Estimated by a model fitted to DFT

formula & symmetry & system & functional & migration barrier [eV] \\
\hline
3C-SiC & - & interstitial hafnium (Hf_{i}) diffusion, charge state +2 & ML-predicted HSE06 & 2.07 \\
ZnS & F-43m & Ge migration by the interstitial mechanism, zinc-blende, charge +2 & ML-predicted HSE06 & 0.94 \\
orthorhombic YF3 & - & interstitial copper (Cu_{i}) diffusion, charge state +2 & surrogate r2SCAN & 1.54 \\
zinc-blende BN & - & interstitial ruthenium (Ru_{i}) diffusion, charge state +2 & surrogate r2SCAN & 3.2 \\